Machine-learning estimates, not calculations

{"formula": "2H-WSe2", "sg": "P63/mmc", "case": "Hf on W's site next to interstitial Ni", "xc": "estimated DFT-HSE06", "E_bind (positive = bound) for E_F = E_v + E_g/2 [eV]": 1.01}
{"formula": "ferroelectric orthorhombic hafnium dioxide", "case": "Be replacing Hf neighboring W replacing Hf (Be_{Hf}–W_{Hf})", "xc": "estimated DFT-HSE06", "E_bind (positive = bound) for Be_{Hf}⁻² + W_{Hf}⁺² → (Be_{Hf}–W_{Hf})⁰ [eV]": 1.25}
{"formula": "α-quartz silicon dioxide", "sg": "No. 154", "case": "Ge replacing Si neighboring Y replacing Si (Ge_{Si}–Y_{Si})", "xc": "ML-DFT-HSE06", "E_bind (positive = bound) for Ge_{Si}⁰ + Y_{Si}⁻¹ → (Ge_{Si}–Y_{Si})⁻¹ [eV]": 0.01}
{"formula": "InGaZnO₄ (indium gallium zinc oxide)", "sg": "No. 10", "case": "La replacing Zn neighboring a missing Ga atom (La_{Zn}–V_{Ga}), ordered alloy structure", "xc": "ML-estimated DFT-HSE06", "remark": "shallow levels aren't counted", "(-1/-2) defect level above the top of the valence band [eV]": 1.44}
{"formula": "GaAs (gallium(III) arsenide)", "case": "Mn hopping between interstitial positions, q = 0", "xc": "ML-estimated DFT-r2SCAN", "migration barrier [eV]": 0.41}
{"formula": "molybdenite (molybdenum(IV) sulfide)", "sg": "No. 194", "case": "Sc replacing Mo neighboring a H interstitial defect (Sc_{Mo}–Hᵢ)", "xc": "estimated DFT-HSE06", "E_bind (positive = bound) for Sc_{Mo}⁻¹ + Hᵢ⁺¹ → (Sc_{Mo}–Hᵢ)⁰ [eV]": 0.82}
{"formula": "monoclinic zirconium oxide", "case": "La replacing Zr neighboring a missing Zr atom (La_{Zr}–V_{Zr})", "xc": "ML-estimated DFT-HSE06", "remark": "shallow levels aren't counted", "(-3/-5) defect level above the top of the valence band [eV]": 2.4}
{"formula": "AlN (aluminium nitride)", "case": "Ga replacing Al neighboring P replacing N (Ga_{Al}–P_{N})", "xc": "estimated DFT-HSE06", "remark": "shallow levels aren't counted", "(+1/0) defect level above the top of the valence band [eV]": 0.92}
{"formula": "zinc-blende boron monoarsenide", "case": "C hopping between interstitial positions, q = -1", "xc": "surrogate DFT-HSE06", "migration barrier [eV]": 1.26}
{"formula": "monoclinic gallia", "case": "Mg replacing Ga neighboring a vanadium interstitial defect", "xc": "estimated DFT-HSE06", "E_bind (positive = bound) for Mg_{Ga}⁻¹ + vanadiumᵢ⁺² → (Mg_{Ga}–vanadiumᵢ)⁺¹ [eV]": 1.07}
{"formula": "anatase titania", "case": "N replacing O neighboring Sn replacing Ti (N_{O}–Sn_{Ti})", "xc": "ML-predicted DFT-HSE06", "E_bind (positive = bound) for n-type limit, E_F = E_c [eV]": 0.07}
{"formula": "GaN (gallium(III) nitride)", "case": "F replacing N neighboring P replacing Ga (F_{N}–P_{Ga})", "xc": "estimated DFT-HSE06", "remark": "shallow levels aren't counted", "(+4/+2) defect level below the bottom of the conduction band [eV]": 2.05}
{"formula": "InP (indium(III) phosphide)", "case": "As replacing In neighboring a missing P atom (As_{In}–V_{P})", "xc": "ML-predicted DFT-HSE06", "remark": "shallow levels aren't counted", "(+3/+2) defect level above the top of the valence band [eV]": 0.08}
{"formula": "c-indium sesquioxide", "case": "Be replacing In neighboring La replacing In (Be_{In}–La_{In})", "xc": "ML-predicted DFT-HSE06", "E_bind (positive = bound) for Be_{In}⁻¹ + La_{In}⁰ → (Be_{In}–La_{In})⁻¹ [eV]": 0.39}
{"formula": "α-aluminium oxide", "case": "P replacing O neighboring W replacing Al (P_{O}–W_{Al})", "xc": "ML-DFT-HSE06", "E_bind (positive = bound) for n-type limit, E_F = E_c [eV]": 0.16}
{"formula": "rhombohedral LaAlO3", "sg": "R-3c", "case": "Hf on La's site next to interstitial Fe", "xc": "ML-predicted DFT-HSE06", "E_bind (positive = bound) for E_F = E_v + E_g/2 [eV]": 0.27}
{"formula": "HfZrO4", "sg": "Pc", "case": "In on Zr's site next to interstitial K, an ordered alloy", "xc": "ML-DFT-HSE06", "remark": "shallow levels aren't counted", "(0/-2) defect level below the bottom of the conduction band [eV]": 0.21}
{"formula": "diamond (carbon)", "case": "Re substitutional neighboring a C self-interstitial (Re_{C}–Cᵢ)", "xc": "ML-DFT-HSE06", "remark": "shallow levels aren't counted", "(+1/0) defect level above the top of the valence band [eV]": 3.41}
{"formula": "4H-SiC", "sg": "P63mc", "case": "Zn on C's site next to a vacancy of C", "xc": "ML-estimated DFT-HSE06", "E_bind (positive = bound) for Zn_{C}⁻² + V_{C}⁺¹ → (Zn_{C}–V_{C})⁻¹ [eV]": 2.52}
{"formula": "zircon-type hafnium orthosilicate", "case": "vanadium hopping between interstitial positions, q = +1", "xc": "ML-DFT-r2SCAN", "migration barrier [eV]": 0.79}
{"formula": "AlAs (aluminium arsenide)", "case": "Te replacing As neighboring Zr replacing Al (Te_{As}–Zr_{Al})", "xc": "ML-DFT-HSE06", "remark": "shallow levels aren't counted", "(+1/0) defect level above the top of the valence band [eV]": 1.5}
{"formula": "Si (elemental silicon)", "case": "Mg substitutional neighboring a Na interstitial defect (Mg_{Si}–Naᵢ)", "xc": "ML-predicted DFT-HSE06", "remark": "shallow levels aren't counted", "(+1/0) defect level above the top of the valence band [eV]": 0.12}
{"formula": "bixbyite yttrium(III) oxide", "case": "Sc hopping between interstitial positions, q = +1", "xc": "ML-DFT-HSE06", "migration barrier [eV]": 1.7}
{"formula": "zinc-blende Si₀.₅Ge₀.₅", "case": "B replacing Si neighboring Sc replacing Ge (B_{Si}–Sc_{Ge}), ordered alloy structure", "xc": "ML-DFT-HSE06", "remark": "shallow levels aren't counted", "(-1/-2) defect level above the top of the valence band [eV]": 0.35}
{"formula": "Ge (germanium)", "case": "Bi substitutional neighboring a Cu interstitial defect (Bi_{Ge}–Cuᵢ)", "xc": "ML-predicted DFT-HSE06", "E_bind (positive = bound) for neutral defects [eV]": -0.04}
{"formula": "hexagonal lanthanum(III) oxide", "case": "S replacing O neighboring a F interstitial defect (S_{O}–Fᵢ)", "xc": "ML-estimated DFT-HSE06", "E_bind (positive = bound) for S_{O}⁰ + Fᵢ⁻¹ → (S_{O}–Fᵢ)⁻¹ [eV]": 0.43}
{"formula": "hexagonal boron nitride", "case": "F interstitial defect neighboring an O interstitial defect (Fᵢ–Oᵢ)", "xc": "surrogate DFT-HSE06", "E_bind (positive = bound) for p-type limit, E_F = E_v [eV]": 1.46}